Properties predicted by machine learning for materials that may not exist (not calculations).

ML-r2SCAN+rVV10 gives a-S0.5Se0.34Si0.16 (remark: a learned potential made the glass) a formation energy of -0.2 eV/atom.
ML-r2SCAN predicts that Ir and Mg on each other's sites in Mg2IrGa3 (P63/mmc) (charge: 0) has an energy to exchange two nearby atoms of 1.9 eV.
ML-r2SCAN+rVV10 with HSE06 band edges gives P4/mmm TaRu(101) on Fd-3m ZnAl2S4(100) (remark: this method failed a lab check) an electron barrier of 0.9 eV.
ML-r2SCAN predicts that Li2Si2S5 (Cmcm) (remark: without LO-TO splitting) has a top optical phonon of 621 cm⁻¹.
ML-r2SCAN+rVV10 predicts that Ru(0001) bonded to V-terminated 211 MAX-type V2AlC(0001) (remark: this method failed a lab check) has a work of separation of 6.1 J/m².
ML-HSE06 gives SrY2Al8C8 (P2/m) a predicted band gap of 0.5 eV.
ML-r2SCAN+rVV10 gives amorphous Si58La37Fe5 oxynitride with 20% N (remark: a learned potential made the glass) a formation energy of -2.9 eV/atom.
ML-r2SCAN with hybrid band edges predicts that an a-B0.6Sc0.4O1.5/4H-SiC gate stack (remark: a learned potential made the glass; this method failed a lab check) has an electron barrier of 1.8 eV.
an ML model of a dielectric-dependent hybrid + spin-orbit coupling predicts that the NaTaO3/CaTiO3 interface, (001) orientation, at the in-plane lattice constant of K0.5Ag0.5Ta0.75Sb0.25O3 (remark: this method failed a lab check) has an electron barrier from the first layer into the second of -0.2 eV.
ML-r2SCAN gives the (310) face of Zr4PtZn (I422) a work function of 3.8 eV.
ML-r2SCAN+rVV10 predicts that the (211) face of bcc Sb has a surface energy of 0.4 J/m².
ML-r2SCAN predicts that amorphous silicon tantalum strontium oxynitride (Si0.46Ta0.45Sr0.09O1.324N0.541) (remark: a learned potential made the glass) has a formation energy of -2.3 eV/atom.
ML-r2SCAN+D4 gives the (102) face of ScOF (P212121) a surface energy of 1.1 J/m².
ML-r2SCAN+rVV10 gives La4IrTe2Se (P2/m) a bulk modulus of 61 GPa.
ML-r2SCAN, quasi-harmonic to first order gives ScNbC2 (R-3m) a mean linear thermal expansion at 300 K by r2SCAN of 7 10⁻⁶/K.
ML-r2SCAN predicts that amorphous Si61La23Al16 oxynitride with 21% N (remark: a learned potential made the glass) has a static dielectric constant of 10.
ML-r2SCAN+rVV10 gives a-Se0.62Ge0.16P0.16Sb0.06 (remark: a learned potential made the glass) a Young's modulus of 16 GPa.
ML-HSE06 gives CaRu2As2 (I4/mmm) a predicted band gap of 0.0 eV.
ML-r2SCAN gives Fe in dilute solid solution in Ca (Im-3m) a heat of solution from its element of 1.3 eV.
ML-HSE06 gives a Be(B) center in AlBSbP (I-42d) (remark: further charges may be stable) a transition level above valence band (0/-1) of 0.0 eV.
an ML model of a dielectric-dependent hybrid + spin-orbit coupling predicts that the β-Al1.5In0.25Ga0.25O3/β-Al1.25In0.5Ga0.25O3 interface, (−201) orientation, at the in-plane lattice constant of β-AlGaO3 (remark: this method failed a lab check) has an electron barrier from the first layer into the second of -0.4 eV.
ML-r2SCAN+rVV10 gives the (100) face of TlNaZnSiS4 (I-4) an ionization potential of 6.2 eV.
ML-r2SCAN predicts that Cr3Mo3InSi (R3) has a shear modulus of 103 GPa.
ML-r2SCAN with HSE06 band edges gives the V2B3/H-terminated diamond(100) interface (remark: this method failed a lab check) an electron barrier of 4.9 eV.